ML-r2SCAN+rVV10 gives P63/mmc Tl(0001) on P-3m1 MgBr2(0001) (remark: this method failed a lab check) a work of separation (WoS) of 0.23 J/m².